Values estimated by a neural network for possibly hypothetical materials (not first-principles results)

ML-r2SCAN+rVV10 predicts that ThTe2 (P4/n) has a cohesive energy E_c of 5.2 eV atom⁻¹. ML-r2SCAN predicts that LaAu11Sn (C2/m) has a cohesive energy E_c of 3.7 eV atom⁻¹. ML-r2SCAN gives Hf₄AuGa₃ (Pmm2, no. 25) a cohesive energy E_c of 5.2 eV atom⁻¹. ML-r2SCAN predicts that La₄Cu₃Si (P1̄, no. 2) has a cohesive energy E_c of 4.3 eV atom⁻¹. ML-r2SCAN predicts that Ti₈CuSn₂ (C2/m, no. 12) has a cohesive energy E_c of 4.5 eV atom⁻¹. ML-r2SCAN+rVV10 predicts that Cs₂CaH₄ (Pnma, no. 62) has a cohesive energy E_c of 2.3 eV atom⁻¹. ML-r2SCAN predicts that Sr₂Mg₃O₅ (Pmmn, no. 59) has a cohesive energy E_c of 5.2 eV atom⁻¹. ML-r2SCAN predicts that SrTiSi3SeO8 (Cmcm) has a cohesive energy E_c of 6.2 eV atom⁻¹. ML-r2SCAN+rVV10 gives lithium tetraiodozincate (Li₂ZnI₄) (Fd3̄m, no. 227) a cohesive energy E_c of 2.5 eV atom⁻¹. ML-r2SCAN predicts that FePdSb (I4̄m2, no. 119) has a cohesive energy E_c of 3.8 eV atom⁻¹. ML-r2SCAN+rVV10 predicts that Cs₂(SeH)Cl (P4/nmm, no. 129) has a cohesive energy E_c of 3.0 eV atom⁻¹. ML-r2SCAN+rVV10 gives HgAlSiSb₃ (Pm, no. 6) a cohesive energy E_c of 2.9 eV atom⁻¹. ML-r2SCAN predicts that Cu₂Zn₂SrO₅ (P1, no. 1) has a cohesive energy E_c of 4.2 eV atom⁻¹. ML-r2SCAN gives NbTa2B3O12 (I41/amd) a cohesive energy E_c of 7.0 eV atom⁻¹. ML-r2SCAN predicts that PbHg₃O₄ (I4̄2m, no. 121) has a cohesive energy E_c of 2.5 eV atom⁻¹. ML-r2SCAN predicts that lanthanum pentanickel (LaNi₅) (Pmn2₁, no. 31) has a cohesive energy E_c of 4.7 eV atom⁻¹. ML-r2SCAN+rVV10 predicts that La₅Ba₈Hg₄PbAs₁₂ (C2/m, no. 12) has a cohesive energy E_c of 4.0 eV atom⁻¹. ML-r2SCAN predicts that Be₃TeS₂ (C2, no. 5) has a cohesive energy E_c of 4.2 eV atom⁻¹. ML-r2SCAN+rVV10 predicts that Na₄Os₂OI₁₀ (I4/mmm, no. 139) has a cohesive energy E_c of 2.9 eV atom⁻¹. ML-r2SCAN+rVV10 predicts that SrEuCl4 (P2/m) has a cohesive energy E_c of 4.4 eV atom⁻¹. ML-r2SCAN+rVV10 predicts that Sr₂SF₂ (I4̄m2, no. 119) has a cohesive energy E_c of 5.3 eV atom⁻¹. ML-r2SCAN predicts that Ca₃Y₄S₈ (C2/m, no. 12) has a cohesive energy E_c of 5.5 eV atom⁻¹. ML-r2SCAN+rVV10 gives Ba8Lu2Cu8AgPd6 (P4/mbm) a cohesive energy E_c of 3.9 eV atom⁻¹. ML-r2SCAN predicts that CaHfSn (Imm2, no. 44) has a cohesive energy E_c of 4.3 eV atom⁻¹. ML-r2SCAN+rVV10 gives SrTa₄O₁₁ (Pmma, no. 51) a cohesive energy E_c of 7.4 eV atom⁻¹. ML-r2SCAN+rVV10 predicts that Sc₅Ge (P4₂/mmc, no. 131) has a cohesive energy E_c of 4.5 eV atom⁻¹. ML-r2SCAN predicts that Ca₁₅Zn₄GeO₂₀ (P1, no. 1) has a cohesive energy E_c of 5.3 eV atom⁻¹. ML-r2SCAN gives Mg₃Cu₂AgIr₃ (P6̄2m, no. 189) a cohesive energy E_c of 4.3 eV atom⁻¹. ML-r2SCAN predicts that Mn2Rh4Cu3 (C2/m) has a cohesive energy E_c of 4.6 eV atom⁻¹. ML-r2SCAN gives Pt4SbAu (C2/m) a cohesive energy E_c of 4.9 eV atom⁻¹. ML-r2SCAN+rVV10 gives Li₂Ag (P6/mmm, no. 191) a cohesive energy E_c of 2.3 eV atom⁻¹. ML-r2SCAN gives CoCu3 (C2/c) a cohesive energy E_c of 4.0 eV atom⁻¹.